Surrogate-model predictions

With ML-HSE06, we obtain for the B_C-N_i complex in 4H-SiC (remark: shallow levels aren't counted) a transition level for +2/+1 relative to the VBM of 0.99 eV.
With ML-HSE06, we obtain for Zn on In's site next to interstitial Cr in bixbyite In2O3 (Ia-3) (remark: shallow levels aren't counted) a transition level above valence band (+2/+1) of 1.84 eV.
Calculations on interstitial Mn next to interstitial Cu in diamond cubic Si with ML-HSE06 (remark: shallow levels aren't counted) yield an energy of the +2/+1 transition above the valence band top of 0.52 eV.
Calculations on a single F interstitial and the Zr-on-Hf substitution side by side in polar orthorhombic HfO2 with estimated HSE06 (remark: shallow levels aren't counted) yield a +1/0 charge-state transition energy above the VBM of 0.68 eV.
Calculations on the nearest-neighbour configuration of Lu substituting for Al and the Sr_Al substitutional defect in wurtzite AlN with estimated HSE06 (remark: shallow levels aren't counted) yield a location of ε(0/-1) above the valence band edge of 1.27 eV.